Output of a DFT surrogate

Calculations on Ni and Si on each other's sites in Si7Ni (Im-3m) (charge: 0) with ML-r2SCAN yield a close anti-site pair energy of 1.7 eV. Calculations on a single Ge ↔ Zn site swap in TiGe$_{3}$Zn$_{12}$ (P4/mmm) (charge: 0) with ML-r2SCAN yield a close anti-site pair energy of -0.1 eV. Calculations on Fe and S on each other's sites in Fe2S (P31m) (charge: 0) with ML-r2SCAN+rVV10 yield a close anti-site pair energy of 3.5 eV. Calculations on a single Si ↔ Mg site swap in HfMg$_{12}$Cu$_{5}$Si$_{3}$Au$_{2}$ (P4/m) (charge: 0) with ML-r2SCAN yield a close anti-site pair energy of 1.1 eV.